# A fitted model's guesses for known or invented materials (not simulated directly)

[ML-r²SCAN] Sc2Al2SnAu13 in P4/mmm: Poisson's ratio ν = 0.42
[ML-r²SCAN] Rh2Pd9Ag in P4/mmm: Young's modulus = 172 GPa
[ML-r2SCAN + spin-orbit coupling] C17H14NSrSb in P-1: linear-in-k valence-band spin-splitting parameter = 0.000 eV Å
[ML-r²SCAN] HfV2Co in P21/m: cohesive energy E_c = 5.2 eV per atom
[ML-r²SCAN] LaRh2TiSi in P4/nmm: imaginary part of the interband dielectric function at 5 eV = 9
[ML-r²SCAN] ordered Cs0.25Rb0.75Au in R-3m: hole eff. mass (c direction) = 0.23 m_0
[ML-r²SCAN] MgO2Si2 in Fmmm: imaginary part of the interband dielectric function at 0.5 eV = 3.1
[ML-r²SCAN] Ra3(NbO4)2 in R-3m: effective electron mass in the c direction = 0.5 m_0
[ML-r²SCAN] HfCo3C2 in P6/mmm: mean interband ε″ (800–2500 nm) = 35
[ML-DD-r2SCANH with spin-orbit coupling] Ag2HgSiSe4 in I-42m: difference between the lowest direct and fundamental band gaps (E_dir − E_g) in DD-r2SCANH = 0.00 eV
[ML-r²SCAN] Tm8Cd4In15Cu5 in Pbam: reflectance at 550 nm = 62 %
[ML-r²SCAN] Ba2PdFeAl4 in I4/mmm: A^U = 1.8
[ML-r2SCAN+rVV10 with HSE06 band edges] cubic ScS (100)/tetragonal BaSiN2 (110) (remark: this method failed a lab check): p-SBH = 2.4 eV
[ML-r2SCAN+rVV10] Ca4La7YO16 in P1: ρ = 5.3 g/cc
[ML-r²SCAN] BeCr2S4 in Fd-3m: electron-polaron mass m_pol = 0.5 m_0
[ML-r²SCAN] Hf7Te12 in P-31m: C13 = 18 GPa
[ML-r²SCAN] KGeSF in Pca21: glass limit of κ_lat = 0.50 W/m·K
[ML-r²SCAN] La2In3Ge3 in Pmmm (remark: probably metallic, and in good metals electrons carry most of the heat): glass limit of κ_lat = 0.52 W/m·K
[ML-r2SCAN+rVV10 shifted to the HSE06 gap] Tl2MgS2 in Ibam: refractive index n (λ = 589 nm) = 3.0
[ML-r2SCAN shifted to the HSE06 gap] Ba2CaWN4 in Pmn21: refractive index extrapolated to infinite wavelength = 2.3
[ML-r2SCAN + spin-orbit coupling] C17H14RuOV in P-1: energy separation of the spin-split valence bands = 0.0 meV
[ML-r2SCAN+rVV10 with HSE06 band edges] α-GaF3 (01-12)/InSe (0001) (P-6m2) heterojunction: conduction band step from InSe to GaF3 = -0.3 eV
[ML-r²SCAN] KTaS4 in P31: highest polar longitudinal optical phonon frequency = 491 1/cm
[ML-r²SCAN] Li2Ca2ZnGeP4 in C2/m: Young's modulus = 96 GPa
[ML-r²SCAN] RaO2 in I4/mcm: magnetization M = 0.00 μ_B/atom
[ML-r²SCAN] YAgP2 in I4/mmm: dip position in the reflection spectrum = 480 nm
[ML-r²SCAN] CrPd12Au3 in P4/mmm: imaginary part of the interband dielectric function at 2 eV = 17
[ML-r2SCAN+rVV10 shifted to the HSE06 gap] CuC5N2H5F in P-1: refractive index extrapolated to infinite wavelength = 1.9
[ML-r2SCAN+rVV10] Bi2S2BrF in Pmm2: effective hole mass for density of states calculations = 1.4 m_0
[ML-r²SCAN] HfCr2Zn in P63/mmc: lowest Drude plasma frequency = 1.7 eV
[ML-r²SCAN] V5Sn3 in I4/mcm: maximum sphere-projected spin moment = 1.7 μ_B
[ML-r²SCAN] SrCa2AuGa in I4mm: imaginary part of the interband dielectric function at 5 eV = 4.6